# Surrogate-model predictions for real and hypothetical materials (not calculations)

Formula	Symmetry	System	Method	Remark	Result
BaMg3TiN4	Cm	K on Ba's site	ML-HSE06	further charges may be stable	charge-state transition level (0/-) referenced to the VBM 0.42 eV
monoclinic Rb₃LiCa₂I₃Cl₅	C2/m	-	ML-r²SCAN	-	electronic part of the relative permittivity at the r²SCAN level 2.76
triclinic Be₂B₆Te₃O₁₇	P1	-	ML-r²SCAN	without LO-TO splitting	highest Γ-point phonon frequency 1470 cm-1
cubic Ta	Im3̄m	dilute limit of Si doping	ML-r²SCAN	-	heat of solution ΔH_sol from the pure element -0.68 eV
YbZnCl5	C2/m	-	ML-r²SCAN	-	mh* 3.7 m0
tetragonal WB(001) on a tetragonal GeO₂(100) substrate	-	-	ML-r2SCAN+rVV10 with HSE06 band edges	this method failed a lab check	Schottky barrier to the conduction band 0.32 eV
monoclinic ScNi₂Te₅I₈	C2/m	-	ML-HSE06	-	predicted electronic band gap 0.57 eV
orthorhombic Sr₆Zr₂Co₂Sb₂O₁₇	Aea2	-	ML-r²SCAN	-	bulk modulus B 143 GPa
Ru(0001) deposited on LaAlO₃(112̄0)	-	-	ML-r2SCAN+rVV10 with HSE06 band edges	-	Schottky barrier to the conduction band 1.77 eV
NiGe on top of α-Ga₂O₃(0001)	-	-	ML-r²SCAN	-	areal energy density of the interface 1.53 J/m^2
LaCl2F	R3m	-	ML-HSE06	-	predicted electronic band gap 6.15 eV
monoclinic Mg₃Zn₃Bi₂Te₂S₇	Cc	-	ML-rev-vdW-DF2	-	E_f -0.80 eV per atom